Crystal & Symmetry & Method & Remark & Result \\
\hline
InI$_3$ in bilayer form & - & ML-r2SCAN+rVV10 & this method failed a lab check & interfacial work of separation 0.19 J m-2 \\
a-Ge$_{52}$Sb$_{27}$S$_{21}$ (at.%) & - & ML-hybrid DFT (HSE06) & a learned potential made the glass & estimated E$_g$ excluding tail states 1.4 eV \\
a-Hf$_{0.61}$Al$_{0.24}$Ta$_{0.15}$O$_{0.8}$N$_{0.77}$ & - & ML-r2SCAN+rVV10 & a learned potential made the glass & formation energy per atom (E$_{form}$) -2.5 eV atom⁻¹ \\
Ge$_3$Te$_2$As$_4$Se & No. 34 & ML-DFT (r2SCAN) & - & estimated bandgap 0.4 eV \\